The ML-estimated static dielectric constant of Hf3SiO8 equals 19.
The ML-estimated static dielectric constant of VCO3 equals 7.9.
The ML-estimated static dielectric constant of Ba3Al8CO17 equals 8.
The ML-estimated static dielectric constant of Ba4PrAl3O10 (Cm) equals 10.